# Machine-learning estimates

BaSc2Te4(001) [Cmcm] | ML-r2SCAN+rVV10 | energy of occupied surface states above the valence band maximum 0.174 eV
Cs2Al2S(PS4)2(1-12) [P-1] | ML-r2SCAN meta-GGA | energy of occupied surface states above the valence band maximum 0.310 eV
Ca3MgGe2(011) [Ibam] | ML-r2SCAN meta-GGA | energy of occupied surface states above the valence band maximum 0.158 eV
C20H24Te2Se14Rb2 [P-1], (010) surface | ML-r2SCAN+rVV10 | energy of occupied surface states above the valence band maximum 0.201 eV
K2IrAgH6(11-20) [P-3m1] | ML-r2SCAN meta-GGA | energy of occupied surface states above the valence band maximum 0.324 eV
zinc monoxide(10-10) [P63mc] | ML-r2SCAN+rVV10 | energy of occupied surface states above the valence band maximum 0.63 eV
C4H6HgO8 [I41/a], (100) surface | ML-r2SCAN+rVV10 | energy of occupied surface states above the valence band maximum 0.470 eV
Cr2Al4O9(10-11) [P-3c1] | ML-r2SCAN meta-GGA | energy of occupied surface states above the valence band maximum 0.96 eV